Surrogate-model predictions for known or invented materials:

| Formula | Symmetry | System | Method | Remark | Result |
|---|---|---|---|---|---|
| Yb2YNi8Ge8 | P2_12_12 | - | ML-r²SCAN, quasi-harmonic to first order | - | mean linear thermal expansion at 300 K by r2SCAN 12.9 10⁻⁶/K |
| V2Co2AlGe | P-4m2 | (210) surface | ML-r²SCAN | - | surface energy 2.38 J/m2 |
| InAlP2 | P-4m2 | Mg(Al) defect, growth conditions most conducive to defect formation | ML-r²SCAN with HSE06 band edges | further charges may be stable | formation energy with Fermi level in mid gap 0.27 eV |
| ScAgAs2Se6 in bilayer form | - | - | ML-r²SCAN+rVV10 | this method failed a lab check | work of separation 0.278 J/m² |